At the ML-DFT (r2SCAN) level, monoclinic Hf$_{4}$Mg$_{3}$Al$_{4}$Pt$_{4}$ (P2/m, No. 10) shows an estimated band gap of 0.00 eV.
At the ML-r2SCAN+U level, rhombohedral BaZn$_{4}$Fe$_{2}$O$_{8}$ (R3m, No. 160) shows a shear modulus of 36.3 GPa.
At the ML-r2SCAN, quasi-harmonic to first order level, Ba3La3Co13Bi (P-3m1) shows a mean linear thermal expansion at 300 K by r2SCAN of 14.5 10⁻⁶/K.
At the ML-r2SCAN and HSE06 level, Ba3PuF10 (Cmcm) shows a static dielectric constant of 10.4.
At the ML-DFT (r2SCAN) level, orthorhombic SiMgPt$_{2}$Ga$_{4}$ (Amm2, No. 38) shows an estimated band gap of 0.00 eV.
According to an ML model of an optimally tuned hybrid with spin-orbit coupling, triclinic BaZn$_{3}$ScGaO$_{7}$ (P-1, No. 2) has an estimated band gap of 5.02 eV.
At the ML-r2SCAN+rVV10 with HSE06 band edges level, selenium replacing bromine (SeBr) in rhombohedral ordered MgBr$_{0.5}$Cl$_{1.5}$ (R-3m, No. 166) (in the growth that favours it most) (remark: further charges may be stable) shows a formation energy with Fermi level in mid gap of 0.99 eV.
According to ML-DFT (r2SCAN), glassy Ga$_{0.74}$In$_{0.17}$Sn$_{0.09}$O$_{x}$ (remark: a learned potential made the glass) has a static dielectric constant of 12.5.
At the ML-hybrid DFT (HSE06) level, monoclinic Ba$_{2}$LaNbO$_{6}$(1 0 -2) surface (P2$_{1}$/c, No. 14) (from the bulk band edges) shows an ionization energy of 5.28 eV.
At the ML-DFT (r2SCAN) level, the Ge_Ni + Ni_Ge antisite pair in orthorhombic AlNiGe (Pnma, No. 62) (charge: 0) shows an energy to exchange two nearby atoms of 1.83 eV.
At the ML-DFT (r2SCAN) level, a-SiO$_{2}$/(C,Ca)O$_{x}$/a-HfO$_{2}$ (C:Ca = 50:50 in the interlayer) (remark: a learned potential made the glass; this method failed a lab check; the HfO2 is largely crystalline) shows a threshold shift of -0.766 V.
According to ML-DFT (r2SCAN), orthorhombic Ca$_{3}$GaAs$_{3}$ (Cmce, No. 64) has an electronic permittivity by r2SCAN of 9.0.
According to ML-DFT (r2SCAN), the AuGa/AlN(10-10) contact has an interface energy of 1.70 J/m².
According to ML-r2SCAN+rVV10, tetragonal TlSb(1 0 0) surface (I4/mcm, No. 140) has a surface energy of 0.38 J/m2.
According to ML-DFT (r2SCAN), Ac16Co2Sn14Se5O35 (P42/m) has a hole mass of 1.88 m_e.
According to ML-r2SCAN+D4, the (10-10) surface of Rb3MgTiBr9 (P3m1) has a surface energy of 0.16 J/m2.
According to an ML model of the study of adsorption in HSE06+D4 (starting from r2SCAN's structures), hexagonal Cr$_{4}$GeSe$_{3}$(10-10) surface (P6$_{3}$/mmc, No. 194) has an adsorption energy of N by HSE06+D4 of -0.28 eV.
According to ML-hybrid DFT (HSE06), the (13-3) surface of Li2In2SiSe6 (Cc) (from the bulk band edges) has an ionization energy of 6.60 eV.
At the ML-DFT (r2SCAN) level, monoclinic Sr$_{2}$ScAl (Pm, No. 6) shows a formation energy of -0.08 eV/atom.
According to ML-r2SCAN+rVV10, the (120) surface of Ga5BiP4 (Pmn21) has a surface energy of 0.75 J/m2.
According to an ML model of the study of adsorption in HSE06 (starting from r2SCAN's structures), trigonal MgGeWO$_{6}$(10-10) surface (P-31c, No. 163) has an adsorption energy of H by HSE06 of -0.12 eV.
According to ML-hybrid DFT (HSE06), orthorhombic V$_{2}$Zn$_{5}$MoO$_{12}$ (Imma, No. 74) has an electronic permittivity of 4.91.
According to ML-r2SCAN+U and HSE06, Ta2Be3Fe3Ge4O20 (C2/c) has an electronic permittivity of 4.08.
At the ML-DFT (r2SCAN) level, trigonal Lu$_{2}$HfC$_{3}$ (P-3m1, No. 164) shows a formation energy of -0.58 eV/atom.